Formula & Method & Remark & Young's modulus [GPa] \\
\hline
amorphous Si18Se57S13In12 & ML-r²SCAN+rVV10 & a learned potential made the glass & 16.4 \\
a-InAsSb (atomic ratio In:As:Sb = 12:36:52) & ML-r²SCAN+rVV10 & a learned potential made the glass & 36.3 \\
amorphous WTiBP alloy (atomic ratio W:Ti:B:P = 68:11:5:16) & ML-DFT-r2SCAN & a learned potential made the glass; the modulus is about 15% above a fully relaxed glass's & 219 \\
amorphous InGeP alloy (atomic ratio In:Ge:P = 66:10:24) & ML-r²SCAN+rVV10 & a learned potential made the glass & 48.2 \\
amorphous Fe69La31 oxide & ML-r²SCAN+rVV10 & a learned potential made the glass & 87 \\
amorphous ZrNiYP alloy (atomic ratio Zr:Ni:Y:P = 54:25:10:11) & ML-DFT-r2SCAN & a learned potential made the glass; the modulus is about 15% above a fully relaxed glass's & 84 \\
amorphous FeMoB alloy (atomic ratio Fe:Mo:B = 67:20:13) & ML-DFT-r2SCAN & a learned potential made the glass; the modulus is about 15% above a fully relaxed glass's & 162 \\
a-Si–B–Y–Al–O–N (19.2 at.% Si, 9.8 at.% B, 7.8 at.% Y, 2.4 at.% Al, 45.6 at.% O and 15.2 at.% N) & ML-r²SCAN+rVV10 & a learned potential made the glass & 96 \\